Approximate values: calculated results with some random noise added.

The approximate hybrid DFT (HSE06) functional places the metastable transition level (4+/3+) below Ec for a C_O-Ca_Zr pair in monoclinic ZrO2 at about 1.79 eV.
This section concerns a P_Si-V_Hf pair in HfSiO4 (I4_1/amd) (remark: P_Si–v_Hf(-5) may not be converged; P_Si–v_Hf can rearrange into a lower defect), whose metastable transition level (4−/5−) below Ec in approximate hybrid DFT (HSE06) is 1.6 eV.
According to approximate hybrid DFT (HSE06), the metastable transition level (6+/5+) below Ec for a S_O-W_Hf pair in baddeleyite-type HfO2 (remark: S_O–W_Hf(+6) may not be converged; the host may rearrange around S_O–W_Hf(+6); a level of S_O–W_Hf may be missing) equals 3.74 eV.
Using approximate hybrid DFT (HSE06), we find that the metastable transition level (3−/4−) below Ec for a Ge_Si-Mg_Si pair in β-Si3N4 (P6_3/m) (remark: Ge_Si–Mg_Si(-4) has rearranged away from the named sites; some electrons of Ge_Si–Mg_Si(-4) may be the host's own; Ge_Si–Mg_Si(-4) may not be converged) is about 1.4 eV.
Note on a F_O-O_i pair in A-La2O3 (remark: the host may rearrange around F_O–O_i(-3)): metastable triple acceptor level (2−/3−) below Ec with approximate hybrid DFT (HSE06) is 0.5 eV.
Using approximate hybrid DFT (HSE06), we find that the metastable transition level (4+/3+) below Ec for N on O's site next to a vacancy of In in bixbyite In2O3 (Ia-3) is 0.83 eV.
For Ga on Si's site next to interstitial F in 4H-SiC (P63mc), the approximate hybrid DFT (HSE06) metastable acceptor level (0/−) below Ec is about 1.3 eV.
According to approximate hybrid DFT (HSE06), the metastable double donor level (2+/+) below Ec for a Sc_Mg-H_i pair in MgO equals about 1.2 eV.
When N on O's site next to a vacancy of O in anatase TiO2 (I41/amd) (remark: a level of N_O–v_O may be missing) is treated with approximate hybrid DFT (HSE06), the metastable triple donor level (3+/2+) below Ec is about 1.8 eV.
[approximate hybrid DFT (HSE06)] The metastable double acceptor level (−/2−) below Ec for a Mg_Hf-Ti_Hf pair in o-HfO2 (Pca2_1) is about 5.0 eV.
We consider Ga on Hf's site next to W on Hf's site in HfZrO4 (Pc, an ordered alloy) (remark: a level of Ga_Hf–W_Hf may be missing), for which the approximate hybrid DFT (HSE06) metastable transition level (5−/6−) below Ec is about 0.05 eV.
Entry for an In_Ga-O_i pair in β-Ga2O3 (C2/m): approximate hybrid DFT (HSE06) metastable double acceptor level (−/2−) below Ec = about 1.64 eV.
In approximate hybrid DFT (HSE06), the metastable acceptor level (0/−) below Ec associated with a Sc_Zr-Sc_Zr pair in baddeleyite (ZrO2) is about 3.8 eV.
This section concerns a Sr_Hf-Sr_Hf pair in monoclinic HfO2 (P2_1/c) (remark: the host may rearrange around Sr_Hf–Sr_Hf(0)), whose metastable acceptor level (0/−) below Ec in approximate hybrid DFT (HSE06) is about 4.2 eV.
